At the ML-DFT-PBEsol level, the (102) surface of Nb5Zn in P4/mmm shows a work function of 4.31 eV. At the ML model of a dielectric-dependent hybrid+SOC level, β-Al1.25Ga0.75O3/β-Al1.5In0.5O3 on β-Al1.5In0.25Ga0.25O3(010) (remark: this method failed a lab check) shows an electron barrier from the first layer into the second of -0.59 eV.